Crystal  Theory  Remark  Unrelaxed work of separation [J/m²]
LuTi deposited on a-Al2O3  ML-r²SCAN  a learned potential made the glass  4.0